Machine-learning estimates, not calculations

According to estimated r2SCAN+rVV10, hexagonal tantalum disilicide (10-10) on cubic zinc aluminate (110) (remark: this method failed a lab check: work of separation) has a work of separation of 2 J/m².
At the estimated r2SCAN+rVV10 level, Im-3m Ta(100) on Aea2 Si2CN4(100) (remark: this method failed a lab check: work of separation) shows a work of separation of 2.74 J/m².
According to estimated r2SCAN+rVV10, monoclinic copper germanium selenide (010) on tetragonal nickel fluoride (100) has a work of separation of 0.33 J/m².
At the estimated r2SCAN+rVV10 level, monoclinic Ni5Ge3(100) on cubic ScPdSb(110) (remark: this method failed a lab check: work of separation) shows a work of separation of 2.57 J/m².
According to estimated r2SCAN+rVV10, α-Pt2Si(100) on L-Mg2NF(101) (remark: this method failed a lab check: work of separation) has a work of separation of 1.28 J/m².
According to estimated r2SCAN+rVV10, rhombohedral LaCuO3(10-14) on pyrochlore gadolinium stannate (110) (remark: this method failed a lab check: work of separation) has a work of separation of 1.06 J/m².
According to estimated r2SCAN+rVV10, orthorhombic CsS(011) on monoclinic HZO(10-2) [ferroelectric hafnia (210)] has a work of separation of 1.01 J/m².
According to estimated r2SCAN+rVV10, CsCl-type NdZn(110) on rock-salt potassium iodide (110) (remark: this method failed a lab check: work of separation) has a work of separation of 0.53 J/m².
According to estimated r2SCAN+rVV10, RuAl(110) on Li3PO4(110) (lithiophosphate structure) (remark: this method failed a lab check: a work of adhesion's change between two substrates) has a work of separation of 0.53 J/m².
According to estimated r2SCAN+rVV10, cubic tantalum nitride (100) on orthorhombic CaAg(010) has a work of separation of 1.18 J/m².
At the estimated r2SCAN+rVV10 level, hexagonal ruthenium(10-11) on cubic trivanadium silicide (110) shows a work of separation of 5.62 J/m².
At the estimated r2SCAN+rVV10 level, orthorhombic titanium monosilicide (001) on hexagonal magnesium(10-11) shows a work of separation of 1.83 J/m².
At the estimated r2SCAN+rVV10 level, trigonal tantalum hemicarbide (01-11) on cubic nickel monoaluminide (110) shows a work of separation of 3.32 J/m².
At the estimated r2SCAN+rVV10 level, rhombohedral arsenic(0001) on post-perovskite CaPtO3(010) (remark: this method failed a lab check: work of separation) shows a work of separation of 0.9 J/m².
According to estimated r2SCAN+rVV10, Im-3m Cr(110) on Pnma Cr3C2(001) has a work of separation of 5.11 J/m².
At the estimated r2SCAN+rVV10 level, C2/m TiO(201) on P21/m Nb2Se3(10-1) shows a work of separation of 1.52 J/m².
According to estimated r2SCAN+rVV10, tetragonal Nb5Se4(110) on C49 zirconium disilicide (021) has a work of separation of 1.22 J/m².
At the estimated r2SCAN+rVV10 level, cementite-type Cr3C(001) on hexagonal Pt2Ge(10-10) shows a work of separation of 4.69 J/m².
At the estimated r2SCAN+rVV10 level, hexagonal Zr3Al3C5(0001) on rhombohedral CaPdF6(01-12) (remark: this method failed a lab check: work of separation) shows a work of separation of 5.44 J/m².
According to estimated r2SCAN+rVV10, cubic trimolybdenum silicide (110) on orthorhombic barium zinc fluoride (010) (remark: this method failed a lab check: work of separation) has a work of separation of 0.79 J/m².
At the estimated r2SCAN+rVV10 level, cubic scandium trialuminide (110) on hexagonal zirconium diboride (11-20) shows a work of separation of 3.34 J/m².
According to estimated r2SCAN+rVV10, fcc aluminum(111) on C49 zirconium disilicide (001) has a work of separation of 2.08 J/m².
According to estimated r2SCAN+rVV10, rock-salt terbium arsenide (100) on rhombohedral KYS2(0001) (remark: this method failed a lab check: work of separation) has a work of separation of 0.25 J/m².
At the estimated r2SCAN+rVV10 level, orthorhombic zirconium digermanide (021) on rock-salt mercury polonide (110) shows a work of separation of 1.31 J/m².
According to estimated r2SCAN+rVV10, orthorhombic SrSn(001) on hexagonal Ti2AlC(0001) has a work of separation of 2.06 J/m².
At the estimated r2SCAN+rVV10 level, orthorhombic lanthanum yttrium oxide (100) on cubic gallium antimonide (110) shows a work of separation of 1.29 J/m².
At the estimated r2SCAN+rVV10 level, Cmce Ga(111) on Pm-3m Mg3NF3(100) (remark: this method failed a lab check: work of separation) shows a work of separation of 0.92 J/m².
According to estimated r2SCAN+rVV10, L10 platinum manganese (101) on tetragonal praseodymium oxychloride (001) (remark: this method failed a lab check: work of separation) has a work of separation of 0.5 J/m².
At the estimated r2SCAN+rVV10 level, tetragonal PdHg(101) on rhombohedral boron(10-11) (remark: this method failed a lab check: work of separation) shows a work of separation of 2.51 J/m².
According to estimated r2SCAN+rVV10, P4/mmm PdHg(111) on Fm-3m CoSi2(111) has a work of separation of 2.56 J/m².
According to estimated r2SCAN+rVV10, Im-3m Fe(100) on P63/mmc Pt2B(0001) has a work of separation of 3.69 J/m².
According to estimated r2SCAN+rVV10, orthorhombic Cu2SnTe3(010) on tetragonal dimolybdenum boride (101) has a work of separation of 2.33 J/m².